Estimated by a model fitted to DFT

- In (101) (I4/mmm)/Ti$_{2}$GaN (0001) (P6$_{3}$/mmc) interface: ML-predicted r²SCAN+rVV10 W$_{sep}$ 3.12 J/m²
- CoSi$_{2}$ (110) (Fm$\bar{3}$m)/Ni$_{3}$P (110) (I$\bar{4}$) interface: ML-predicted r²SCAN+rVV10 W$_{sep}$ 3.11 J/m²
- Imm2 Cu2GeTe3(010) on Pnma LaYO3(100): ML-predicted r²SCAN+rVV10 (remark: this method failed a lab check: work of separation) W$_{sep}$ 0.95 J/m²
- Re (10$\bar{1}$1) (P6$_{3}$/mmc)/Ag$_{3}$Sn (001) (Pmmn) interface: ML-predicted r²SCAN+rVV10 W$_{sep}$ 3.27 J/m²
- MnGa (001) (P4/mmm)/HoHg (100) (Pm$\bar{3}$m) interface: ML-predicted r²SCAN+rVV10 W$_{sep}$ 2.76 J/m²
- HfRu (110) (Pm$\bar{3}$m)/YSi (001) (Cmcm) interface: ML-predicted r²SCAN+rVV10 W$_{sep}$ 2.73 J/m²
- Pm-3m NbRh3(110) on I4/mcm TiSb2(101): ML-predicted r²SCAN+rVV10 W$_{sep}$ 3.64 J/m²
- NbO (110) (Pm$\bar{3}$m)/PtGe$_{2}$ (101) (Pnnm) interface: ML-predicted r²SCAN+rVV10 W$_{sep}$ 1.93 J/m²
- Pm-3m Ti3AlC(100) on I-43d Cu15Si4(100): ML-predicted r²SCAN+rVV10 W$_{sep}$ 3.16 J/m²
- ZnRh$_{2}$O$_{4}$ (100) (Fd$\bar{3}$m)/MgSiAs$_{2}$ (001) (I$\bar{4}$2d) interface: ML-predicted r²SCAN+rVV10 W$_{sep}$ 3.57 J/m²
- IrGe (011) (Pnma)/MgBe$_{2}$N$_{2}$ (10$\bar{1}$1) (P$\bar{3}$m1) interface: ML-predicted r²SCAN+rVV10 (remark: this method failed a lab check: work of separation) W$_{sep}$ 1.06 J/m²
- R-3m Bi(0001) on P21/m ZrSe3(001): ML-predicted r²SCAN+rVV10 (remark: this method failed a lab check: work of separation) W$_{sep}$ 0.4 J/m²